Learned estimates of DFT results for possibly hypothetical materials (not first-principles results)

Calculations on the point defect As_Te in Ag2 Al2 S1 Te3 in C2, No. 5 with ML-DD-RSH-CAM (remark: further charges may be stable) yield a charge-state transition level (0/-) under the CBM of 1.75 eV.
Calculations on the point defect V_Dy in magnesium dysprosium oxide Mg2Dy2O5 in P21/c, No. 14 with ML-r²SCAN with HSE06 band edges (remark: further charges may be stable; 4f levels left out) yield a charge-state transition level (0/-) under the CBM of 4.44 eV.
With ML-r²SCAN with HSE06 band edges, we obtain for the point defect Li_Sr in Sr2Sn intermetallic in Pnma, No. 62 (remark: further charges may be stable) a charge-state transition level (0/-) under the CBM of 0.56 eV.
Calculations on the point defect Gd_Zr in copper zirconium telluride Cu2ZrTe3 in C2/m, No. 12 with ML-hybrid DFT (HSE06) (remark: further charges may be stable; 4f levels left out) yield a charge-state transition level (0/-) under the CBM of 0.35 eV.
Calculations on the point defect F_O in Cd2 H2 O6 S1 in C2/c, No. 15 with ML-hybrid DFT (HSE06) (remark: further charges may be stable) yield a charge-state transition level (0/-) under the CBM of 0.66 eV.
Calculations on the point defect F_O in barium gold oxide BaAu2O4 in I41/a, No. 88 with ML-hybrid DFT (HSE06) (remark: further charges may be stable) yield a charge-state transition level (0/-) under the CBM of 0.81 eV.
With ML-r²SCAN with HSE06 band edges, we obtain for S on O's site in Sr2CaO3 in P-3m1 (remark: further charges may be stable) a charge-state transition level (0/-) under the CBM of 0.01 eV.
Calculations on the point defect B_Si in S2 Si1 in P21/c, No. 14 with ML-r²SCAN with HSE06 band edges (remark: further charges may be stable) yield a charge-state transition level (0/-) under the CBM of 2.80 eV.
With ML-DD-RSH-CAM, we obtain for the point defect V_Cu in silver copper rhodium sulfide AgCuRh2S4 in I-42m, No. 121 (remark: further charges may be stable) a charge-state transition level (0/-) under the CBM of 1.10 eV.
Calculations on the point defect N_O in O5 P2 in Fdd2, No. 43 with ML-DD-RSH-CAM (remark: further charges may be stable) yield a charge-state transition level (0/-) under the CBM of 5.80 eV.
With ML-r²SCAN with HSE06 band edges, we obtain for the point defect N_S in zinc sulfide ZnS in Fm-3m, No. 225 (remark: further charges may be stable) a charge-state transition level (0/-) under the CBM of 1.39 eV.
Calculations on the point defect In_V in lithium cadmium vanadium sulfide Li3Cd8VS12 in P-4, No. 81 with ML-r²SCAN+rVV10 with HSE06 band edges (remark: further charges may be stable) yield a charge-state transition level (0/-) under the CBM of 0.99 eV.
With ML-r²SCAN+rVV10 with HSE06 band edges, we obtain for the point defect N_S in gallium sulfide GaS in P63/mmc, No. 194 (remark: further charges may be stable) a charge-state transition level (0/-) under the CBM of 1.80 eV.
With ML-hybrid DFT (HSE06), we obtain for the point defect Li_Mg in magnesium tin oxide MgSn2O3 in Pnma, No. 62 (remark: further charges may be stable) a charge-state transition level (0/-) under the CBM of 1.57 eV.
Calculations on the point defect V_Li in Al2 Li2 O1 Se3 in C2, No. 5 with ML-r²SCAN with HSE06 band edges (remark: further charges may be stable) yield a charge-state transition level (0/-) under the CBM of 3.12 eV.
Calculations on O on P's site in ZnP4 in P41212 with ML-hybrid DFT (HSE06) (remark: further charges may be stable) yield a charge-state transition level (0/-) under the CBM of 0.62 eV.
With ML-r²SCAN with HSE06 band edges, we obtain for the point defect O_i in Ge1 O6 Si2 in C2/c, No. 15 (remark: further charges may be stable) a charge-state transition level (0/-) under the CBM of 3.00 eV.
Calculations on the point defect Cu_Hf in hafnium sulfide HfS2 in P63/mmc, No. 194 with ML-r²SCAN+rVV10 with HSE06 band edges (remark: further charges may be stable) yield a charge-state transition level (0/-) under the CBM of 1.25 eV.
Calculations on N on S's site in Nb2PS4 in P21/c with ML-r²SCAN+rVV10 with HSE06 band edges (remark: further charges may be stable) yield a charge-state transition level (0/-) under the CBM of 0.46 eV.
With ML-DD-RSH-CAM, we obtain for the point defect Rh_i in rhodium chromium sulfide RhCrS3 in Pnma, No. 62 (remark: further charges may be stable) a charge-state transition level (0/-) under the CBM of 0.26 eV.
Calculations on H on Co's site in CoO(OH) in Pnma with ML-hybrid DFT (HSE06) (remark: further charges may be stable) yield a charge-state transition level (0/-) under the CBM of 1.39 eV.
With ML-hybrid DFT (HSE06), we obtain for the point defect N_O in silver tungsten oxide Ag4WO5 in P4212, No. 90 (remark: further charges may be stable) a charge-state transition level (0/-) under the CBM of 1.45 eV.
Calculations on the point defect H_i in ordered In0.5Al0.5F2 in P4/mmm, No. 123 with ML-r²SCAN with HSE06 band edges (remark: further charges may be stable) yield a charge-state transition level (0/-) under the CBM of 1.72 eV.
Calculations on the point defect Mg_Ga in silver magnesium gallium oxide AgMg2GaO4 in P1, No. 1 with ML-r²SCAN with HSE06 band edges (remark: further charges may be stable) yield a charge-state transition level (0/-) under the CBM of 1.50 eV.